# Predictions of a model fitted to DFT for known or invented materials (not simulated directly)

| Formula | Space group | System | Method | Remark | Result |
|---|---|---|---|---|---|
| amorphous Si₂₃.₂B₁₃.₁O₅₉.₃N₄.₅ | - | - | ML-r2SCAN+rVV10 | a learned potential made the glass | density (d) 2.1 g/cc |
| AlSnN | No. 166 | - | ML-r2SCAN+rVV10 | - | enthalpy of formation -0.7 eV/atom |
| HgZn3S4 | Cm | - | ML-DFT-HSE06 | - | predicted electronic band gap 2.3 eV |
| amorphous Ge36As19Te45 | - | - | ML-r2SCAN+rVV10 | a learned potential made the glass | elastic modulus 27 GPa |
| Mg₃Ga₂P₄ | No. 15 | - | ML-r2SCAN, quasi-harmonic to first order | - | r²SCAN orientation-averaged coefficient of linear thermal expansion at 300 K 13 10⁻⁶/K |
| Cu₂MgTiTe₄ | No. 111 | - | ML-r2SCAN, averaged at 300 K, over all directions | - | direction-averaged hole mass 0.7 m_0 |
| BaSe | Fm-3m | at 300 K | ML-r2SCAN+rVV10 | - | isotopically pure lattice thermal conductivity 10 W/(m·K) |
| amorphous B66Ca23Al11 oxide | - | - | ML-r2SCAN with HSE06's shift | a learned potential made the glass; this method failed a lab check | predicted optical band gap Eg from the Tauc plot 7.0 eV |
| CaTa₂O₆ | No. 162 | - | ML-DFT-HSE06 | without LO-TO splitting | top zone-centre optical mode 772 cm-1 |
| K₄MnPu₃O₁₂ | No. 229 | - | ML-DFT-r2SCAN | - | hole effective mass 1.9 m_0 |
| LaHfZrZn₁₃FeCo | No. 216 | - | ML-DFT-HSE06 | - | predicted electronic band gap 0.0 eV |
| NaGeTe₂O₈(010) surface | No. 63 | from the bulk band edges | ML-DFT-r2SCAN | - | ionization potential 5.9 eV |
| Ca₂MgSi₂As₇P | No. 2 | - | ML-DFT-r2SCAN | without LO-TO splitting | top zone-centre optical mode 470 cm-1 |
| Ta (111)–ML SnS interface | - | - | ML-r2SCAN+rVV10 | - | unrelaxed interfacial cleavage energy 5.3 J m⁻² |
| Er₂CdGe₂ | No. 127 | - | ML-DFT-r2SCAN | - | Drude plasma energy ħΩ_p 3.1 eV |
| Au₄GeAs₇(101) surface | No. 1 | - | ML-DFT-r2SCAN | - | E_surf 0.4 J m⁻² |
| Cu (111) on a Li₂SiO₃ (100) (lithium metasilicate structure) substrate | - | - | ML-r2SCAN+rVV10 | this method failed a lab check | work of interfacial separation per unit area 0.5 J m⁻² |
| junction between Cd₀.₆₂₅Zn₀.₃₇₅Se and InP, pseudomorphic on In₀.₂₅Al₀.₇₅As(001) | - | - | ML-HSE06 with spin–orbit coupling | this method failed a lab check | valence-band edge of the first layer above that of the second layer -0.3 eV |
| YAl₃Ge₃(10-12) surface | No. 194 | - | ML-DFT-PBEsol | - | workfunction 4.2 eV |
| LiCr5Bi3 | P63/mcm | - | ML-DFT-r2SCAN | - | compression modulus 57 GPa |
| amorphous Ta-Si-Y-O (cation ratio Ta:Si:Y = 50:38:12) | - | - | ML-DFT-r2SCAN | a learned potential made the glass | form. energy -3.0 eV/atom |
| amorphous Mg/Ga-doped In₂O₃ (13 cation % Mg and 10 cation % Ga) | - | - | ML-r2SCAN+rVV10 | a learned potential made the glass | energy of formation from the elements -1.9 eV/atom |
| HoMg₂Au(131) surface | No. 63 | - | ML-DFT-r2SCAN | - | workfunction 3.6 eV |
| BaIn₂Mg₃ | No. 221 | - | ML-DFT-r2SCAN | - | Drude plasma energy ħΩ_p 4.0 eV |
| BeTa on amorphous Al2O3 with 2 O/nm² between them | - | - | ML-DFT-r2SCAN | a learned potential made the glass | work of separation with slabs frozen at the interface geometry 2.8 J m⁻² |
| Ca(ClO₂)₂ | No. 68 | - | ML-r2SCAN+rVV10 | - | conduction-band effective mass 0.9 m_0 |
| amorphous Sr-Si-Ti-O (cation ratio Sr:Si:Ti = 46:38:16) | - | - | ML-DFT-HSE06 | a learned potential made the glass | predicted Eg including tail states 4.8 eV |
| cubic CaSe (100)/half-Heusler DyNiSb (110) | - | - | ML-r2SCAN+rVV10 | this method failed a lab check | interface separation energy 0.9 J m⁻² |
| AgBiSe2 | Fd-3m | - | ML-DFT-r2SCAN | - | total (electronic + ionic) dielectric constant 97 |
| Ca₃SnO₆(110) surface | No. 122 | - | ML-DFT-r2SCAN | - | E_surf 0.8 J m⁻² |
| Cr (110) on an Y₂Si₂O₇ (110) (thortveitite structure) substrate | - | - | ML-r2SCAN+rVV10 with HSE06 band edges | - | electron barrier height 1.9 eV |
| Pd6AuAl | C2/m | (31-2) surface | ML-RPBE | - | adsorption energy of OH calculated with the RPBE functional 0.0 eV |